Rough figures, taken from calculations and perturbed at random.

Based on approximate r2SCAN (VASP, relaxed, spin orbit: False), the n-SBH change for In in a void of the film (site 2, with 3 Ge and 4 Si as neighbours) at a contact of amorphous Ti0.50(Si,Ge)0.50 on Si0.5Ge0.5, sample 15 is estimated at -0.1 eV.
The short answer is that the approximate HSE E_bind (neutral defects, positive if bound) for the C_Si–Hf_Si complex in α-quartz silicon(IV) oxide (remark: C_Si–Hf_Si can rearrange into a lower defect) is about 1.18 eV.
Approximate r²SCAN puts the three-dimensional diffusion barrier (upper limit) for W interstitial migration in wurtzite gallium mononitride (triply positive, unpaired electrons: 1) at about 1.32 eV.
Modelling Mn migration by the interstitial mechanism in BN (P63/mmc, hexagonal, charge 0, unpaired electrons: 3) with approximate r²SCAN, one finds that the E_mig within the (0 0 1) plane is about 0.25 eV.
As for Be in place of Ge or Si at the interface of Si0.5Ge0.5 on Si(001) (1.69×10¹⁴ per cm²) (remark: the alloy is an ordered stand-in), the energy at the Si site in bulk Si₀.₅Ge₀.₅ relative to the main interface site with approximate r²SCAN comes out at about -0.13 eV.
Method: approximate r²SCAN; property: E_bind (V_Se (q = +2) + V_Se (q = +2) -> (V_Se–V_Se) (q = +4), positive if bound); structure: the V_Se–V_Se complex in zincblende zinc monoselenide; value: -1.2 eV.
The approximate r2SCAN+rVV10 with HSE06 band edges number for the conduction-band edge of the top layer above that of the bottom layer of Mo0.25W0.75S2 on MoSeTe is about -0.49 eV.
Approximate r2SCAN+rVV10 with HSE06 band edges predicts the electron barrier height for Pm-3m HoTl(110) on P4/nmm TmOI(001) (remark: this method failed a lab check: a barrier's change between two metals on one substrate; 4f levels left out) to be 0.62 eV.
Applied to Ag interstitial migration in ordered crystalline indium gallium zinc oxide (singly positive), approximate r²SCAN gives the migration energy barrier along the [0 1 0] direction as about 0.1 eV.
Within the approximate r2SCAN+rVV10 with HSE06 band edges approximation, the conduction-band edge of the film above that of the substrate for lanthanum oxyselenide (011̄1) [P3̄m1]/magnesium cyanamide (011̄2) [R3̄m] takes the value about -0.92 eV.
We consider Au interstitial migration in monoclinic hafnium(IV) oxide (singly negative) (remark: The r2SCAN search in 96 sites also met a path whose top is at only about 1.6 eV), for which the approximate r²SCAN three-dimensional diffusion barrier (upper limit) is 3.22 eV.
Here the migration barrier in all three dimensions for Fe interstitial migration in diamond-cubic elemental silicon (singly positive, unpaired electrons: 3) (remark: The lowest form's or the saddle's largest moves, in the smaller cell and then in HSE06, add up to over 0.8 Å, so HSE06's value is less sure) is given by approximate HSE as about 0.66 eV.
The predicted E_bind (neutral defects, positive if bound) for the Be_Ga–Liᵢ complex in zincblende gallium monoarsenide (F4̄3m, no. 216), using approximate HSE, is about 1.6 eV.
For the E_bind (neutral defects, positive if bound) of the La_Hf–V_O complex in hafnium(IV) oxide (Pca2₁, no. 29), approximate HSE yields about 3.60 eV.
The approximate r2SCAN+rVV10 prediction for the work per unit area to rigidly separate the interface of the platinum ditelluride/monolayer tin monosulfide junction is 0.1 J m-2.
Note that the approximate PBE0 E_bind (Mg_Hf (q = -2) + Sc_Hf (q = -1) -> (Mg_Hf–Sc_Hf) (q = -3), positive if bound) for the Mg_Hf–Sc_Hf complex in o-hafnium(IV) oxide (Pca2₁, no. 29) is about -0.22 eV.
Here the valence-band edge of the film above that of the substrate for YNiSb(110) [F4̄3m]/titanium disulfide (0001) [P3̄m1] is given by approximate r2SCAN+rVV10 with HSE06 band edges as about 0.12 eV.
The entry for Ru in the Rh matrix (T = 550 K) records the approximate r²SCAN GB segregation free energy as -0.12 eV.
